All values below are estimates from a machine-learned model of what the named method would give, not calculations or measurements. Some random noise has been added.

If you need the binding energy (positive if they attract) (between neutral defects) for a Se–Y defect pair (Se_{C}–Y_{C}) in cubic diamond (C), ML-HSE06 gives 4.8 eV.
Evaluating the E$_{b}$ (neutral defects, positive means attraction) for an antimony–niobium defect pair (Sb$_\text{S}$–Nb$_\text{i}$) in molybdenite (MoS$_{2}$) (P6$_{3}$/mmc, #194) with ML-HSE06 gives 1.2 eV.
For the E$_{b}$ (isolated defects minus complex) for neutral defects for the Ru-vacancy pair (Ru$_{\mathrm{i}}$–Va$_{\mathrm{O}}$) in hafnon (HfSiO$_{4}$), the ML-HSE06 value is 3.71 eV.
When Au on Sn's site next to interstitial Au in rutile SnO2 (P42/mnm) is treated with ML-HSE06, the pairing energy (neutral pair from neutral constituents, positive means attraction) is 1.4 eV.
In the ML-HSE06 description of a nearest-neighbor Br_O–Al_i pair in quartz-type GeO2, the binding energy (positive if they attract) (between neutral defects) is 0.2 eV.
Property: association energy (positive = bound) for neutral defects; system: a vacancy of O next to Bi on O's site in Si2N2O (Cmc21); ML-HSE06 value: about 2.44 eV.
For a system consisting of the Li interstitial complexed with the Pt interstitial (Li<sub>i</sub>–Pt<sub>i</sub>) in rhombohedral LaAlO<sub>3</sub> (#167), the ML-HSE06 pairing energy (energy released on pairing) for neutral defects is about 1.0 eV.
The ML-HSE06 functional places the binding energy (positive if they attract) (between neutral defects) for the Hᵢ–Bi_O pair in wurtzite beryllia at about 3.91 eV.
If ML-HSE06 is used for the Sc adatom next to the C-on-Mo substitution in 1L-MoTe$_{2}$, the resulting pair binding strength (energy by which the neutral pair lies below its separate neutral constituents) is 4.31 eV.
